The following values are all machine-learning estimates of the named functional's results, rather than calculations or measurements. Some random noise has been added.

Here the pairing energy (isolated neutral defects minus neutral pair, positive if bound) for the Hf interstitial in the first coordination shell of the Zr-on-Si substitution in SiGe, ordered as zinc blende (the real alloy is random) is given by surrogate HSE06 as 1.8 eV.
For reference, the surrogate r2SCAN energy of segregation (dopant at the optimal interface site minus dopant in the semiconductor) for the Nb3Ge (A15)/Si(111) interface with interstitial Cu (remark: an idealized interface) is -2.01 eV.
The surrogate r2SCAN+rVV10 number for the work of separation after relaxation of the Ru(0001)/rock salt-type MgO(110) junction incorporating 9.6 S atoms per square nanometre (remark: this method failed a lab check: a work of adhesion's change between two substrates) is 0.85 J/m2.
Entry for Au(001) deposited over 12.7 S atoms per square nanometre on VC(001) (rock salt structure) (remark: this method has passed no lab check, and failed one on pairs that react): surrogate r2SCAN+rVV10 work of separation (relaxed separated slabs minus the joined interface, per unit area, with the impurity on its preferred side) = 1.1 J/m2.
The predicted segregation energy for one Pd atom in an interstitial position sitting between the YPt2 film and the Si(110) surface (remark: an idealized interface), using surrogate r2SCAN, is -0.84 eV.
When the GaInV complex in Si (remark: all defects neutral) is treated with surrogate HSE06, the total binding energy is 3.2 eV.
For the pair binding energy (energy of the isolated neutral defects minus that of the neutral pair) of the 1NN complex of one Zn atom in place of a host Ge atom with the Au-on-Ge substitution in Ge (Fd-3m), surrogate HSE06 yields 0.5 eV.
The value we adopt for the surrogate r2SCAN segregation energy (dopant energy at the best interface site minus that inside the semiconductor) of Be on the Si sublattice at the interface of Co on SiGe(110) (remark: an idealized interface) is -1.5 eV.
Going by surrogate r2SCAN, the segregation energy (final minus initial energy as the dopant leaves the semiconductor interior for the best interface site) for interstitial Pd at the junction of amorphous Y0.8Sr0.2O1.4 and Si(001) (remark: an idealized interface; a learned potential made the glass) should be about -0.09 eV.
For a system consisting of O on the N sublattice adjacent to one Co atom in an interstitial position in GaN, the surrogate HSE06 neutral-pair binding energy is about 1.3 eV.
The predicted segregation energy (minimum dopant energy over interface sites minus its energy within the semiconductor) for the Ti2AlN/Si(001) heterointerface hosting the Sn-on-Si substitution (remark: an idealized interface), using surrogate r2SCAN, is -0.60 eV.
We report the surrogate HSE06 binding energy (neutral pair relative to its separate neutral parts, positive if bound) for an extra H atom between lattice sites paired with the Si_Y substitutional defect at nearest-neighbour distance in bixbyite Y2O3 as about 1.1 eV.
